Estimated by a model fitted to DFT

At the ML-predicted HSE06 hybrid DFT level, C on the Al site neighboring In on the Al site in sapphire (aluminium oxide) shows a pairing energy for C_Al^3- + In_Al^0 ⇌ (C_Al–In_Al)^3- (positive means attraction) of 0.65 eV.
At the ML-estimated HSE06 hybrid DFT level, Al on the C site neighboring Ti on the C site in 4H-carborundum shows a pairing energy for Al_C^0 + Ti_C^0 ⇌ (Al_C–Ti_C)^0 (positive means attraction) of 0.59 eV.
At the ML-predicted HSE06 hybrid DFT level, Br on O's site next to a vacancy of Hf in monoclinic HfO2 (space group P21/c) shows a pairing energy for Br_O^+ + v_Hf^4- ⇌ (Br_O–v_Hf)^3- (positive means attraction) of 3.28 eV.
At the ML-estimated HSE06 hybrid DFT level, interstitial Ga next to interstitial Ga in wurtzite GaN (space group P63mc) shows a pairing energy for Fermi energy at the conduction band edge (positive means attraction) of 1.37 eV.
According to estimated HSE06 hybrid DFT, F at an interstitial site neighboring Na at an interstitial site in α-quartz silicon dioxide has a pairing energy for F_i^- + Na_i^+ ⇌ (F_i–Na_i)^0 (positive means attraction) of 1.41 eV.
At the ML-predicted HSE06 hybrid DFT level, Y on Ge's site next to interstitial F in diamond-cubic Ge (space group Fd-3m) shows a pairing energy for Fermi energy at mid-gap (positive means attraction) of 0.5 eV.
According to ML-HSE06 hybrid DFT, the Ga self-interstitial neighboring K at an interstitial site in gallium(III) arsenide (GaAs) has a pairing energy for Ga_i^+ + K_i^+ + 2 e⁻ ⇌ (Ga_i–K_i)^0 (positive means attraction) of 0.15 eV.
At the estimated HSE06 hybrid DFT level, Ag on the Zn site neighboring Ba on the Zn site in zinc(II) oxide (ZnO) shows a pairing energy for Fermi energy at the conduction band edge (positive means attraction) of 0.08 eV.
At the estimated HSE06 hybrid DFT level, Sn on the Ti site neighboring N at an interstitial site in rutile (titania) shows a pairing energy for Sn_Ti^0 + N_i^0 ⇌ (Sn_Ti–N_i)^0 (positive means attraction) of -0.09 eV.
At the estimated HSE06 hybrid DFT level, Mg on the In site neighboring Li at an interstitial site in indium gallium zinc oxide (InGaZnO4) (space group P2/m) (ordered alloy) shows a pairing energy for neutral pair from neutral constituents (positive means attraction) of 3.07 eV.
At the ML-HSE06 hybrid DFT level, Hf on Al's site next to interstitial Li in wurtzite AlN (space group P63mc) shows a pairing energy for Hf_Al^0 + Li_i^- ⇌ (Hf_Al–Li_i)^- (positive means attraction) of 1.7 eV.
According to ML-estimated HSE06 hybrid DFT, Zr on the B site neighboring vanadium at an interstitial site in h-boron nitride (space group P63/mmc) has a pairing energy for Fermi energy at mid-gap (positive means attraction) of 0.93 eV.
At the ML-predicted HSE06 hybrid DFT level, Ta on Sn's site next to interstitial Na in rutile SnO2 (space group P42/mnm) shows a pairing energy for neutral pair from neutral constituents (positive means attraction) of -0.28 eV.
At the estimated HSE06 hybrid DFT level, Be on the Hf site neighboring Ga on the Hf site in hafnium zirconate (HfZrO4) (space group Pc) (ordered alloy) shows a pairing energy for Be_Hf^+ + Ga_Hf^- ⇌ (Be_Hf–Ga_Hf)^0 (positive means attraction) of 1.19 eV.
According to ML-HSE06 hybrid DFT, Mg on the Al site neighboring Y on the La site in rhombohedral lanthanum aluminum oxide has a pairing energy for Mg_Al^0 + Y_La^0 ⇌ (Mg_Al–Y_La)^0 (positive means attraction) of 0.14 eV.
According to ML-estimated HSE06 hybrid DFT, As on B's site next to In on B's site in cubic BAs (space group F-43m) has a pairing energy for As_B^2+ + In_B^0 ⇌ (As_B–In_B)^2+ (positive means attraction) of -0.05 eV.
According to estimated HSE06 hybrid DFT, Be on the Zr site neighboring Li on the Zr site in baddeleyite (zirconium oxide) has a pairing energy for Be_Zr^- + Li_Zr^- ⇌ (Be_Zr–Li_Zr)^2- (positive means attraction) of 1.26 eV.
According to ML-HSE06 hybrid DFT, a missing Mo atom neighboring N at an interstitial site in molybdenite (molybdenum(IV) sulfide) (space group P63/mmc) has a pairing energy for v_Mo^- + N_i^+ ⇌ (v_Mo–N_i)^0 (positive means attraction) of 2.07 eV.
At the surrogate HSE06 hybrid DFT level, Al on the Mg site neighboring Be on the Mg site in magnesia (MgO) shows a pairing energy for Fermi energy at the valence band edge (positive means attraction) of -0.18 eV.
According to estimated HSE06 hybrid DFT, Be at an interstitial site neighboring Mn at an interstitial site in elemental silicon (Si) has a pairing energy for Fermi energy at the conduction band edge (positive means attraction) of 0.99 eV.